A fitted model's guesses (not calculations)

[ML-r2SCAN+rVV10 with HSE06 band edges] hexagonal MoS2 (0001) on tetragonal CdAs2 (100): valence band offset (film relative to the substrate) = -0.8 eV
[ML-r2SCAN+rVV10 with HSE06 band edges] cubic BaZrO3 (100) on tetragonal Ca4As2O (001): valence band offset (film relative to the substrate) = -3.5 eV
[ML-r2SCAN+rVV10 with HSE06 band edges] cubic SrO (100) on monoclinic ScTaO4 (010): valence band offset (film relative to the substrate) = 0.9 eV
[ML-r2SCAN+rVV10 with HSE06 band edges] cubic AlP (110) on zircon-type CaCrO4 (110): valence band offset (film relative to the substrate) = 2.7 eV